Estimated by a model fitted to DFT

SiC (space group P63mc), O_Si–V_Si pair in the -2 charge state, 4H
functional: ML-predicted r2SCAN
migration barrier: 6.28 eV

SnO (space group P4/nmm), +2 state of the interstitial Mo atom, tetragonal
functional: ML-r2SCAN
migration energy: 0.93 eV

HfO2 (space group P21/c), vanadium migration by the interstitial mechanism, monoclinic, charge +5
functional: estimated HSE
migration barrier: 2.2 eV

Ge, Cl substituting Ge and migrating via a Ge vacancy [+1], diamond-cubic
functional: ML-predicted r2SCAN
migration barrier: 1.72 eV

GaSb (space group F-43m), vacancy-mediated P diffusion, zinc-blende, on Ga's site, paired with a vacancy of Ga, charge 0
functional: ML-HSE06
migration barrier: 1.97 eV

ZrO2 (space group P42/nmc), interstitially diffusing As [+3], tetragonal
functional: ML-predicted r2SCAN
migration barrier: 1.89 eV

Al2O3, S atom at an interstitial site in the 0 charge state, corundum
functional: ML-r2SCAN
rate-limiting migration barrier: 1.52 eV

TiO2 (space group P42/mnm), Ca hopping via vacancies, rutile, on Ti's site, paired with a vacancy of Ti, charge -6
functional: estimated r2SCAN
rate-limiting migration barrier: 1.86 eV

ZnTe (space group F-43m), lanthanum migration by the interstitial mechanism, zinc-blende, charge +3
functional: ML-predicted HSE06
kinetic barrier to long-range diffusion: 1.3 eV

La2O3, C on O moving with a neighbouring V_O in the -2 charge state, hexagonal
functional: ML-r2SCAN
rate-limiting migration barrier: 2.43 eV

CdTe (space group F-43m), +2 state of interstitial Cr, zinc-blende
functional: ML-r2SCAN
migration barrier: 0.71 eV

SnO2 (space group P42/mnm), migration of interstitial chromium, rutile, charge +2
functional: ML-predicted r2SCAN
migration barrier: 0.87 eV